Estimated by a model fitted to DFT

{"compound": "rhombohedral Bi4Se3(0001) on top of hexagonal CuS(0001)", "method": "ML-estimated r²SCAN+rVV10", "work of separation W_sep [J m-2]": 0.69}
{"compound": "cubic Co2MnSi(110) on top of tetragonal YB4(100)", "method": "ML-estimated r²SCAN+rVV10", "work of separation W_sep [J m-2]": 2.53}
{"compound": "α2-Ti3Al(10-10) on top of rock-salt LiF(100)", "method": "ML-estimated r²SCAN+rVV10", "remark": "this method failed a lab check: work of separation", "work of separation W_sep [J m-2]": 0.91}
{"compound": "P63/mmc VP(10-10) on R-3m PtCoO2(11-20)", "method": "ML-estimated r²SCAN+rVV10", "work of separation W_sep [J m-2]": 2.7}
{"compound": "cubic CoSi(100) on top of orthorhombic InBr(010)", "method": "ML-estimated r²SCAN+rVV10", "remark": "this method failed a lab check: work of separation", "work of separation W_sep [J m-2]": 1.15}
{"compound": "tetragonal Ba2CaWO6(001) on top of rhombohedral CuRhO2(10-11)", "method": "ML-estimated r²SCAN+rVV10", "work of separation W_sep [J m-2]": 1.15}
{"compound": "rhombohedral Bi(0001) on top of hexagonal SrIn2P2(10-10)", "method": "ML-estimated r²SCAN+rVV10", "remark": "this method failed a lab check: work of separation", "work of separation W_sep [J m-2]": 0.4}
{"compound": "P-6m2 NbN(10-10) on R-3c PrAlO3(10-14)", "method": "ML-estimated r²SCAN+rVV10", "remark": "this method failed a lab check: work of separation", "work of separation W_sep [J m-2]": 1.39}
{"compound": "Fm-3m KBr(110) on P213 OsSi(110)", "method": "ML-estimated r²SCAN+rVV10", "work of separation W_sep [J m-2]": 0.7}
{"compound": "mullite-type Bi2Al4O9(001) on top of tetragonal Ga2AsP(001) [zincblende (100)]", "method": "ML-estimated r²SCAN+rVV10", "work of separation W_sep [J m-2]": 1.07}
{"compound": "P4/mbm Nb3Si2(111) on Pnnm FeP2(001)", "method": "ML-estimated r²SCAN+rVV10", "remark": "this method failed a lab check: work of separation", "work of separation W_sep [J m-2]": 4.15}
{"compound": "orthorhombic Pd3Te2(010) on top of cubic ZnAl2O4(100)", "method": "ML-estimated r²SCAN+rVV10", "remark": "this method failed a lab check: work of separation", "work of separation W_sep [J m-2]": 1.05}
{"compound": "trigonal ZrTe2(0001) on top of rhombohedral Bi(0001)", "method": "ML-estimated r²SCAN+rVV10", "work of separation W_sep [J m-2]": 0.37}
{"compound": "hexagonal VB2(10-11) on top of monoclinic As2Te3(100)", "method": "ML-estimated r²SCAN+rVV10", "remark": "this method failed a lab check: work of separation", "work of separation W_sep [J m-2]": 0.63}
{"compound": "hexagonal WC(10-11) on top of hexagonal AuSn(0001)", "method": "ML-estimated r²SCAN+rVV10", "work of separation W_sep [J m-2]": 2.96}
{"compound": "monoclinic InTaO4(110) on top of monoclinic ScTaO4(110)", "method": "ML-estimated r²SCAN+rVV10", "work of separation W_sep [J m-2]": 2.97}